Q: What does ML-r2SCAN give for a (010) slab of AsP3Sn3 (Pnma)?
A: The surface energy is 0.51 J/m2.

Task: estimate the ML-r2SCAN result for a (211) slab of AlPd2Sc (Fm-3m).
Answer: surface energy 1.58 J/m2

Q: What does ML-r2SCAN give for Ag6K2S21Si3U4 (I-4)?
A: The mean linear thermal expansion at 300 K is 13.8 ppm/K.

Q: What does ML-r2SCAN with HSE06's shift give for amorphous Al87Nb13 oxide (remark: a learned potential made the glass; this method failed a lab check)?
A: The estimated Tauc gap is 4.48 eV.

Q: What does ML-r2SCAN give for orthorhombic Lu2Mo3O12?
A: The static dielectric constant is 6.9.

Task: estimate the ML-r2SCAN+rVV10 result for a dilute Zn solute in Ga (R-3m).
Answer: heat of solution from its element 0.36 eV

Q: What does ML-r2SCAN+rVV10 give for Cs11Fr6Ge3Na4P11 (P-1) (T/K = 300)?
A: The isotopically pure lattice thermal conductivity is 0.315 W/(m K).

Q: What does ML-r2SCAN give for a crystalline OsTi/a-HfO2 gate stack (remark: a learned potential made the glass; this method failed a lab check)?
A: The effective work function is 4.01 eV.